Properties predicted by machine learning for known or invented materials (not first-principles results).

We ran ML-r²SCAN on alumina with a Zr3W metal gate (remark: a learned potential made the glass) and found that its unrelaxed work of separation is 3.58 J/m^2.
When amorphous Mg0.51Ti0.38Al0.11O1.435 is calculated with ML-r²SCAN (remark: a learned potential made the glass), the ε(0) is 16.1.
We ran ML-r²SCAN on MgGe3Se6 (space group No. 146) and found that its optical dielectric constant calculated with r2SCAN is 11.0.
We ran ML-BEEF-vdW on Mg3Ni2In7 (space group Cmmm) and found that its ΔH_f is -0.12 eV/atom.
We ran ML-r²SCAN with hybrid band edges on the gallium nitride/Dy0.8Zn0.2O1.4 interface (remark: a learned potential made the glass; this method failed a lab check; 4f levels left out) and found that its conduction band offset (Dy0.8Zn0.2O1.4 minus GaN) is 0.94 eV.
We ran ML-r²SCAN+rVV10 on Sr3Sn4Bi4 (space group No. 71) and found that its ΔH_f is -0.45 eV/atom.
When LiKNpBr6 (space group P-31c) is calculated with ML-r²SCAN+U, the ΔH_f is -1.75 eV/atom.
We ran ML-GW (G0W0@r²SCAN) on LiIn3O5 (space group No. 33) and found that its predicted bandgap energy is 3.20 eV.
We ran ML-r²SCAN+rVV10 with HSE06 band edges on the interface between iridium(001) and SrO-terminated cubic perovskite-structured strontium titanate (001) and found that its electron injection barrier is 1.02 eV.
When F-43m AlP(110) on Pm-3m RbAu(110), fit 3 is calculated with ML-r²SCAN+rVV10 (remark: this method failed a lab check), the work of separation per unit area is 0.79 J/m^2.
We ran ML-r²SCAN+rVV10 with HSE06 band edges on a tetragonal NdSF(001)/cubic gallium phosphide (110) heterostructure (remark: 4f levels left out) and found that its valence band discontinuity ΔE_v (positive if higher in NdSF) is -1.60 eV.
We ran ML-r²SCAN on Si_Hf in HfO2 (space group No. 14) (remark: further charges may be stable) and found that its (−1/0) level relative to the valence band maximum is 4.51 eV.
When In3Pt2 (space group No. 166) is calculated with ML-r²SCAN, the intraband plasma frequency is 5.75 eV.
We ran ML-r²SCAN on Hf3Al (space group Pm-3n) and found that its mean linear CTE at room temperature is 7.6 10⁻⁶/K.
We ran ML-r²SCAN with HSE06 band edges on Hg on Ge's site in Fr4Na6Hg5Ge5S20 (space group P-1) (in the growth that favours it most) (remark: further charges may be stable) and found that its formation energy ΔE_f with the Fermi level at the center of the bandgap is 1.26 eV.
We ran ML-r²SCAN on the (111) surface of TaSb6 (space group Pm-3m) and found that its electron work function is 4.43 eV.
We ran ML-r²SCAN on the (100) surface of WN2 (space group Fd-3m) and found that its ionization potential (IP) is 6.11 eV.
When amorphous Ta0.81W0.19O2.595 is calculated with ML-r²SCAN+rVV10 (remark: a learned potential made the glass), the mass density ρ_m is 6.97 g/cm^3.
We ran ML-r²SCAN with HSE06 band edges on MgGa2 on 6H-SiC(000-1) (remark: this method failed a lab check) and found that its electron injection barrier is 1.52 eV.
When Ni3In (space group No. 194) is calculated with ML-r²SCAN, quasi-harmonic to first order, the r²SCAN orientation-averaged coefficient of linear thermal expansion at room temperature is 13.1 10⁻⁶/K.
We ran ML-r²SCAN+rVV10 on one beryllium and one germanium atom with their lattice sites swapped in Ag2BeGeSe4 (space group No. 82) (charge: 0) and found that its formation energy of a close antisite pair is 0.97 eV.
When a dilute solid solution of lanthanum in fcc Rh is calculated with ML-r²SCAN, the solution energy relative to the elemental solute is 0.44 eV.
When hexagonal tantalum disilicide (10-10) grown on cubic calcium fluoride (111) is calculated with ML-r²SCAN+rVV10 (remark: this method failed a lab check), the work of separation per unit area is 0.87 J/m^2.
We ran ML-r²SCAN on one aluminum and one yttrium atom with their lattice sites swapped in Y3AlO6 (space group No. 36) (charge: 0) and found that its formation energy of a close antisite pair is 2.86 eV.